These calculated values have been blurred a little, so none is exact.

Approximate DFT-r2SCAN predicts the energy difference ΔE when replacing P in the fourth InP atomic layer, measured from the main interface site for O incorporated on As or P sites at the In$_{0.5}$Al$_{0.5}$As/InP(001) heterojunction interface (1.43·10¹⁴ at./cm²) to be 0.29 eV.
In the approximate DFT-HSE06 description of Sn migration by the interstitial mechanism in La2O3 (P-3m1, hexagonal, charge 0), the E$_{m}$ in the (0 0 1) plane is about 0.3 eV.
The predicted E(solute at interface) − E(solute in bulk GaAs) for F as an interstitial at the interface of Al0.25Ga0.75As on GaAs(001) (1.56×10¹⁴ per cm²), using approximate DFT-r2SCAN, is -0.6 eV.
For a complex of a substitutional Sr impurity at the Hf site and a substitutional N impurity at the O site (Sr$_{\mathrm{Hf}}$–N$_{\mathrm{O}}$) in o-HfO$_{2}$ (Pca2$_{1}$), the approximate DFT-HSE06 binding energy (positive if bound) for neutral pair from neutral constituents is about 2.58 eV.
If you need the band offset CBM(Ba$_{0.5}$Sr$_{0.5}$TiO$_{3}$) − CBM(PbTiO$_{3}$) for PbTiO$_{3}$/Ba$_{0.5}$Sr$_{0.5}$TiO$_{3}$ (substrate: PbTiO$_{3}$(001)) (remark: this method failed a lab check: barrier for electrons), approximate dielectric-dependent hybrid with spin–orbit coupling gives about -0.11 eV.
With exchange and correlation described by approximate DFT-HSE06, the binding energy (positive if bound) for (Si$_{\mathrm{Hf}}$–Sr$_{\mathrm{Hf}}$)$^{-2}$ formed from Si$_{\mathrm{Hf}}^{0}$ + Sr$_{\mathrm{Hf}}^{-2}$ for a complex of a substitutional Sr impurity at the Hf site and a substitutional Si impurity at the Hf site (Sr$_{\mathrm{Hf}}$–Si$_{\mathrm{Hf}}$) in HfZrO$_{4}$ (Pc, alloy in an ordered configuration) is 0.7 eV.
For single-layer WSSe (S side down) supported on Sn(101), approximate r2SCAN+rVV10 gives the energy per unit area to separate the interface into unrelaxed slabs as 0.22 J m-2.
Evaluating the binding energy (positive if bound) for Fermi level in the middle of the gap for a complex of a vacant Mg site and a substitutional F impurity at the O site (Va$_{\mathrm{Mg}}$–F$_{\mathrm{O}}$) in MgO with approximate DFT-HSE06 gives 1.60 eV.
The predicted band offset CBM(MgGeN$_{2}$) − CBM(HgCdO$_{2}$) for the MgGeN$_{2}$(100) [Pna2$_{1}$]/HgCdO$_{2}$(100) [C2/m] heterojunction, using approximate r2SCAN+rVV10 with HSE06 band edges, is 2.2 eV.
